Crystal  Symmetry  Case  Method  Remark  Result
amorphous Si57Mg43 oxynitride with 21% N  -  -  ML-r²SCAN+rVV10  a learned potential made the glass  density ρ 2.81 g cm⁻³
Ag$_{2}$SbS$_{3}$  P$\bar{1}$  (100) slab  ML-r²SCAN  -  E$_{surf}$ 0.21 J/m²
Al$_{4}$Mo$_{3}$Pd  Pmmm  (001) slab  ML-r²SCAN  -  E$_{surf}$ 1.89 J/m²
NaNbO3/Na0.5Ag0.5TaO3 on LaGaO3(001)  -  -  an ML model of a dielectric-dependent hybrid with spin–orbit coupling  this method failed a lab check  conduction band offset of the second layer with respect to the first layer 0.58 eV
YbZnSn  P6$_{3}$mc  -  ML-r²SCAN  -  plasma frequency 2.04 eV
Ag(111) on ReB2(10−10) (rhenium diboride structure)  -  -  ML-r²SCAN+rVV10  this method failed a lab check  interfacial work of separation 2.74 J/m²
Al4GeSiSe2  I-42m  (102) surface  ML-r²SCAN+rVV10  -  E$_{vac}$ − E$_{VBM}$ 5.17 eV
a-Ga–Te–Se (16 at.% Ga, 75 at.% Te and 9 at.% Se)  -  -  ML-r²SCAN+rVV10  a learned potential made the glass  density ρ 5.47 g cm⁻³
Cs$_{2}$Na$_{3}$KTa$_{2}$O$_{8}$  P1  -  ML-PBE0  -  high-frequency dielectric constant 2.52
BaIn$_{2}$Bi$_{2}$  Cccm  -  ML-r²SCAN+rVV10  -  E$_{f}$ -0.48 eV per atom
In$_{6}$TeO$_{12}$  R$\bar{3}$  Li at the In position, at the allowed chemical potentials that minimize its formation energy  ML-r²SCAN with HSE06 band edges  further charges may be stable  defect formation energy at mid-gap 3.43 eV
W$_{2}$SiO$_{6}$  Pmmm  -  ML-r²SCAN  -  predicted band-gap energy 0.00 eV
a-Sr–Se–S (33 at.% Sr, 27 at.% Se and 40 at.% S)  -  -  ML-r²SCAN with HSE06's shift  a learned potential made the glass; this method failed a lab check  predicted Tauc gap 2.45 eV
orthorhombic Er2MnC4  No. 72  (010) slab  ML-r²SCAN  -  WF 2.70 eV
Fm-3m BaF2(111) on Pm-3m SrMnO3(100)  -  -  ML-r²SCAN+rVV10 with HSE06 band edges  -  valence band offset of the film with respect to the substrate -2.61 eV
KNa2InF6  R3  -  ML-r²SCAN  without LO-TO splitting  highest optical phonon frequency at Γ 474 cm-1
Nb5SiB2  I4/mcm  (110) surface  ML-RPBE  -  energy of hydrogen adsorption with the revised Perdew–Burke–Ernzerhof (RPBE) functional -0.94 eV
GaAs0.6875P0.25Sb0.0625/Al0.625Ga0.375As0.375Sb0.625 on GaAs0.25Sb0.75(110)  -  -  ML-HSE06 with spin–orbit coupling  this method failed a lab check  conduction band offset of the second layer with respect to the first layer 1.08 eV
Tb$_{3}$NdMg$_{3}$O$_{9}$  P3  -  ML-r²SCAN0  -  ε(0) 20.0
In$_{16}$SiAs$_{15}$  I$\bar{4}$3m  (110) slab  ML-r²SCAN+rVV10  -  WF 4.71 eV
Na$_{3}$BiSb$_{2}$Se$_{6}$  P$\bar{1}$  -  ML-r²SCAN  -  ε$_{∞}$ (r2SCAN) 8.9
chalcopyrite zinc tin antimonide  -  (103) slab  ML-r²SCAN  -  E$_{surf}$ 0.60 J/m²
Pt$_{2}$SnSe$_{6}$  C2/m  Pt-on-Sn antisite defect, at the allowed chemical potentials that minimize its formation energy  ML-r²SCAN+rVV10 with HSE06 band edges  further charges may be stable  defect formation energy at mid-gap 0.16 eV
amorphous Al47Si34Ta14Mn5 oxide  -  -  an ML model of a learned potential  -  density ρ 3.36 g cm⁻³